# Neural-network predictions for known or invented materials (not calculations)

Crystal, Space group, Functional, Electron band mass [m0]
C8H8F4I2N2, "P21/c, #14", ML-r2SCAN+rVV10, 4
InGaF6, "Pn-3, #201", ML-r²SCAN, 0.5
(O2)Ag2F6, "Cmce, #64", ML-r2SCAN+rVV10, 3
Ba3SrCa6O10, "P3, #143", ML-r²SCAN, 0.7
B10H8Br2CdN2, "C2/c, #15", ML-r2SCAN+rVV10, 1.8
Sr9GaB2N9, "C2221, #20", ML-r²SCAN, 0.4
BaSr3P2Br2, Cm, ML-r2SCAN+rVV10, 0.5
BaV2Sb2O9, "I4/mmm, #139", "ML-r2SCAN, without spin-orbit coupling, over all directions", 2.3
PdGaF7, "Cmcm, #63", ML-r2SCAN+rVV10, 2.3
Cs2GeAs2, "Ibam, #72", ML-r2SCAN+rVV10, 1.2
BaSi2P2, "P42mc, #105", ML-r2SCAN+rVV10, 0.5
RbLuPtTeO7, "Ima2, #46", ML-r²SCAN, 1.1
LaBe3Bi3, "P63/m, #176", ML-r2SCAN+rVV10, 0.5
FrVSeO6, "P1, #1", ML-r²SCAN, 3
BaCaS2, "P4/nmm, #129", ML-r2SCAN+rVV10, 0.5
RbInO2, Pbca, ML-r²SCAN, 0.4